Machine-learning estimates for possibly hypothetical materials (not simulated directly)

compound & space group & case & theory & remark & result \\
\hline
In-Cu-Pd-Au compound In$_3$Cu$_{18}$Pd$_{10}$Au & R$\bar{3}$m & - & ML-r2SCAN & - & estimated electronic band gap 0.00 eV \\
interface of InP$_{0.4375}$As$_{0.5625}$ with In$_{0.4375}$Al$_{0.125}$Ga$_{0.4375}$As, pseudomorphic on InAs(001) & - & - & ML-HSE06 with spin–orbit coupling & this method failed a lab check & E$_v$(InAs$_{0.5625}$P$_{0.4375}$) - E$_v$(In$_{0.4375}$Al$_{0.125}$Ga$_{0.4375}$As) -0.23 eV \\
SnTcO4 & R-3 & - & ML-r2SCAN+U & - & bulk modulus B 221 GPa \\
InP & F-43m & Zr on In's site, in the growth that favours it most & ML-r2SCAN+rVV10 with HSE06 band edges & further charges may be stable & defect formation energy at mid-gap 1.72 eV \\
amorphous Fe83Ca17 oxide & - & - & ML-r2SCAN+rVV10 & a learned potential made the glass & energy of formation from the elements -2.23 eV/atom \\
Sr$_3$ZrTi$_2$Si$_3$O$_{15}$ & C2/c & - & ML-PBE0 & without LO-TO splitting & highest-frequency Γ mode without LO–TO splitting 1044 cm^-1 \\
iron platinum telluride (FePt$_2$Te$_6$) & C2/m & (010) facet & ML-r2SCAN & - & vacuum work function 4.81 eV \\
Pr$_2$O$_2$Se & P$\bar{3}$m1 & - & ML-r2SCAN & - & Tr(κ$_L$)/3 of the isotopically pure material at 300 K (BTE, r2SCAN functional) 14.3 W/(m K) \\
K$_2$GeSe$_3$ & P$\bar{1}$ & - & ML-r2SCAN+rVV10 & - & Tr(κ$_L$)/3 of the isotopically pure material at 300 K (BTE, r2SCAN functional) 0.63 W/(m K) \\
bilayer PI3 & - & - & ML-r2SCAN+rVV10 & this method failed a lab check & separation energy per unit area 0.202 J/m^2 \\
Dy$_3$Lu$_3$H$_8$Cl$_4$O$_3$ & P3m1 & - & ML-HSE06 & 4f levels left out & estimated electronic band gap 3.12 eV \\
CoNiAgGeF$_8$ & P2$_1$/c & - & ML-r2SCAN+U+rVV10 & - & ΔE$_f$ -2.16 eV/atom \\